tetragonal UPtMgO6 in No. 102 | ML-r2SCAN (remark: without LO-TO splitting) | top optical phonon 767 cm⁻¹
non-crystalline zirconium-silicon-boron (23 at.% Zr, 52 at.% Si and 25 at.% B) | ML-r2SCAN (remark: a learned potential made the glass) | density 4.77 g/cm³
non-crystalline Ba-Hf-Si-Al-O (cation ratio Ba:Hf:Si:Al = 40:39:15:6) | ML-r²SCAN+rVV10 (remark: a learned potential made the glass) | formation energy -3.43 eV/atom
tetragonal Mg5Y4 in No. 139, interstitial Mg diffusion, path: the easiest | ML-r²SCAN on a learned potential's paths | migration barrier 0.31 eV
non-crystalline Si-Mg-Y-O (cation ratio Si:Mg:Y = 75:15:10) | an ML model of a learned potential | density 2.58 g/cm³
amorphous Be0.6Nb0.4O1.6/ML tungsten disulfide | ML-r²SCAN with hybrid band edges (remark: a learned potential made the glass; this method failed a lab check) | electron barrier 0.80 eV
rhombohedral ZrTmO3 in No. 148 | ML-r²SCANh | electronic permittivity 6.15
gallium phosphide–InAlP (In fraction 0.9375) heterointerface on a (001) In0.344Ga0.656P substrate | ML-HSE06 + SOC (remark: this method failed a lab check) | electron barrier from the first layer into the second -0.13 eV